Approximate values from a learned model for known or invented materials (not calculations).

According to ML-DFT-r2SCAN, amorphous Ni-P-Zr (28 at.% P and 25 at.% Zr, balance Ni) (remark: a learned potential made the glass) has a ΔEf of -0.82 eV atom⁻¹.
At the ML-r²SCAN+rVV10 level, amorphous HfLuSrON (31.4 at.% Hf, 6 at.% Lu, 2.8 at.% Sr, 29.9 at.% O and 29.9 at.% N) (remark: a learned potential made the glass) shows a ΔEf of -2.69 eV atom⁻¹.
At the ML-r²SCAN+rVV10 level, amorphous Ge16Se45Te39 (remark: a learned potential made the glass) shows a ΔEf of -0.03 eV atom⁻¹.
At the ML-r²SCAN+rVV10 level, amorphous zinc indium boron oxide (Zn0.81In0.1B0.09O1.095) (remark: a learned potential made the glass) shows a ΔEf of -1.67 eV atom⁻¹.
According to ML-r²SCAN+rVV10, amorphous Zr57La43 oxide (remark: a learned potential made the glass) has a ΔEf of -3.73 eV atom⁻¹.
According to ML-r²SCAN+rVV10, amorphous hafnium aluminum silicon boron oxide (Al/(Hf+Al+Si+B) = 0.25, Si/(Hf+Al+Si+B) = 0.1, B/(Hf+Al+Si+B) = 0.07) (remark: a learned potential made the glass) has a ΔEf of -3.45 eV atom⁻¹.
According to ML-r²SCAN+rVV10, amorphous S-Ge-Se (39 at.% Ge and 16 at.% Se, balance S) (remark: a learned potential made the glass) has a ΔEf of -0.23 eV atom⁻¹.
At the ML-r²SCAN+rVV10 level, amorphous silicon potassium lanthanum oxide (K/(Si+K+La) = 0.28, La/(Si+K+La) = 0.16) (remark: a learned potential made the glass) shows a ΔEf of -3.03 eV atom⁻¹.